Output of a DFT surrogate for materials that may not exist

| compound | symmetry | system | functional | remark | ε(+/0) − E_v [eV] |
|---|---|---|---|---|---|
| SrZr3In3N7 | Immm | N vacancy | ML-hybrid DFT (HSE06) | further charges may be stable | 1.19 |
| monoclinic Ta2SiO7 | P21 | oxygen vacancy | ML-DD-RSH-CAM | further charges may be stable | 5.57 |
| Cd2(SO4)(OH)2 | C2/c | C on O's site | ML-r2SCAN with HSE06 band edges | further charges may be stable | 2.79 |
| tetragonal TiO2 | P42/mnm | nitrogen-on-oxygen substitution | ML-r2SCAN with HSE06 band edges | further charges may be stable | 0.82 |
| CdGa4Sb4Se | R3m | Tb on Cd's site | ML-hybrid DFT (HSE06) | further charges may be stable; 4f levels left out | 0.78 |
| hexagonal BaBi | P-62m | silicon-on-bismuth substitution | ML-hybrid DFT (HSE06) | further charges may be stable | 0.17 |
| monoclinic Mg2HgTe2S | P21/m | silver-on-magnesium substitution | ML-r2SCAN+rVV10 with HSE06 band edges | further charges may be stable | 0.17 |
| Bi4Zr3O12 | P1 | Zr vacancy | ML-hybrid DFT (HSE06) | further charges may be stable | 0.69 |
| orthorhombic Sr4RhTaO8 | Cmmm | praseodymium-on-strontium substitution | ML-hybrid DFT (HSE06) | further charges may be stable; 4f levels left out | 2.91 |
| monoclinic Ag2Ti4O9 | C2/m | niobium-on-titanium substitution | ML-r2SCAN with HSE06 band edges | further charges may be stable | 2.59 |
| cubic SiAs4Se8 | F-43m | fluorine-on-selenium substitution | ML-hybrid DFT (HSE06) | further charges may be stable | 1.04 |
| orthorhombic BaSrMnTe3 | Cmcm | fluorine-on-tellurium substitution | ML-hybrid DFT (HSE06) | further charges may be stable | 1.79 |
| C8H4F3N | P21/c | O on F's site | ML-r2SCAN+rVV10 with HSE06 band edges | further charges may be stable | 0.22 |
| cubic Cs2NaScF6 | Fm-3m | oxygen-on-fluorine substitution | ML-hybrid DFT (HSE06) | further charges may be stable | 1.83 |
| cubic ScPtSb | F-43m | selenium-on-antimony substitution | ML-hybrid DFT (HSE06) | further charges may be stable | 0.84 |
| Cu2BeGeS4 | I-42m | Ge on Be's site | ML-r2SCAN with HSE06 band edges | further charges may be stable | 0.62 |